* Au7 Pd2 Ru3 Zn3 (P4/mmm, No. 123), (001)-oriented surface: ML-r2SCAN meta-GGA WF 4.88 eV
* MgMn2N2 (P-3m1): ML-r²SCAN, quasi-harmonic to first order mean linear thermal expansion coefficient at room temperature from r2SCAN 11.2 ppm/K
* Sr3Ga7SiAgTe16 (P-1), Ga on Sr's site: ML-r²SCAN+rVV10 with HSE06 band edges (remark: further charges may be stable) trap level Et − Ev (0/-1) 0.53 eV
* La6MoO12 (R-3), F on O's site: ML-HSE06 hybrid DFT (remark: further charges may be stable) trap level Et − Ev (+1/0) 2.87 eV
* SiO2/HfO2 (amorphous, oxide dipole layer with Pb/Sm = 75/25): ML-r2SCAN meta-GGA (remark: a learned potential made the glass; this method failed a lab check; the HfO2 is largely crystalline) Vth shift -0.814 V
* As3 Mg1 Ni6 Sb1 (Pmn2_1, No. 31): ML-r2SCAN meta-GGA predicted VBM–CBM gap 0.00 eV
* Ir1 Si1 Ti1 (P-62m, No. 189): ML-r2SCAN meta-GGA enthalpy of formation -1.04 eV/atom
* Sr (strontium) (P6_3/mmc, No. 194), isolated Co impurity: ML-r2SCAN meta-GGA ΔH_sol (elemental solute reference) 1.45 eV
* Mo(111)/single-layer GeSe: ML-r²SCAN+rVV10 rigid work of separation 4.47 J/m2
* Al1 B2 Os2 (Cmmm, No. 65): ML-DFT (PBEsol) electron-phonon resistivity at 300 K 19.7 μΩ·cm
* VHf/a-SiO2 gate stack: ML-r2SCAN meta-GGA (remark: a learned potential made the glass; this method failed a lab check) eWF 3.68 eV
* Ti5Ge3 on a Ge(001) substrate: ML-r2SCAN meta-GGA areal energy density of the interface 0.92 J/m2